# Properties predicted by machine learning for possibly hypothetical materials (not first-principles results)

ML-r2SCAN+rVV10 predicts that Zn/K site exchange in rhombohedral KZn₄As₂P (R3̄m) (charge: 0) has an antisite pair formation energy (nearby sites) of 2.44 eV. ML-r2SCAN+rVV10 gives the Be_Cd + Cd_Be antisite pair in BeCdTe2 (Pmn21, No. 31) (charge: 0) an antisite pair formation energy (nearby sites) of 0.00 eV. ML-r2SCAN gives the Co_Sr + Sr_Co antisite pair in Co10La2Sr3 (P31m, No. 157) (charge: 0) an antisite pair formation energy (nearby sites) of 2.60 eV. ML-r2SCAN gives Mn/Ce site exchange in monoclinic Ce₂MnO₂S₂ (C2/m) (charge: 0) an antisite pair formation energy (nearby sites) of 2.70 eV. ML-r2SCAN gives the Zn_Ni + Ni_Zn antisite pair in CaNi5Zn7 (Imm2, No. 44) (charge: 0) an antisite pair formation energy (nearby sites) of 0.20 eV. ML-r2SCAN+U predicts that the Gd_Co + Co_Gd antisite pair in CoGdO4Sr (I4mm, No. 107) (charge: 0) has an antisite pair formation energy (nearby sites) of 3.75 eV. ML-r2SCAN gives the Ba_Sr + Sr_Ba antisite pair in Ag3Ba2F14Sr (C2/c, No. 15) (charge: 0) an antisite pair formation energy (nearby sites) of 0.70 eV. ML-r2SCAN+rVV10 gives the Ba_Pd + Pd_Ba antisite pair in BaBi2Pd2 (P4/nmm, No. 129) (charge: 0) an antisite pair formation energy (nearby sites) of 3.38 eV. ML-r2SCAN+rVV10 gives Ca and Se on each other's sites in CaCdSe2 (P2/m) (charge: 0) an antisite pair formation energy (nearby sites) of 6.84 eV. ML-r2SCAN predicts that the Ge_Te + Te_Ge antisite pair in GeO6SrTe (P-6c2, No. 188) (charge: 0) has an antisite pair formation energy (nearby sites) of 1.43 eV. ML-r2SCAN predicts that the Au_Y + Y_Au antisite pair in Au2Y3 (R-3, No. 148) (charge: 0) has an antisite pair formation energy (nearby sites) of 1.81 eV. ML-r2SCAN gives Li and Mg on each other's sites in KLi4Mg2Cu3S6 (C2/c) (charge: 0) an antisite pair formation energy (nearby sites) of 0.43 eV. ML-r2SCAN predicts that the Ru_Ta + Ta_Ru antisite pair in HfRu6Ta5 (Cmmm, No. 65) (charge: 0) has an antisite pair formation energy (nearby sites) of 0.43 eV. ML-r2SCAN predicts that the Ge_Ta + Ta_Ge antisite pair in Ge3KO9Ta (P-6c2, No. 188) (charge: 0) has an antisite pair formation energy (nearby sites) of 1.37 eV. ML-r2SCAN gives the Sn_Sr + Sr_Sn antisite pair in O4SnSr2 (Cmce, No. 64) (charge: 0) an antisite pair formation energy (nearby sites) of 4.18 eV. ML-r2SCAN gives the holmium–ruthenium anti-site defect pair in Ru₂Ho₂O₇ pyrochlore (charge: 0) an antisite pair formation energy (nearby sites) of 3.07 eV.